{"formula": "SrNi2Cu4", "sg": "P-1", "xc": "ML-r²SCAN", "predicted bandgap [eV]": 0.0}